Estimates for ideal, clean interfaces

At the surrogate r2SCAN+rVV10 level, a tetragonal Ba2Nb5O9(001)/tetragonal Ca4As2O(001) stack (remark: this method failed a lab check: work of separation) shows a work of separation per unit area of 0.9 J/m2.
According to surrogate r2SCAN+rVV10, a hexagonal Ta5N6(0001)/cubic YbIn(111) stack has a work of separation per unit area of 2.8 J/m2.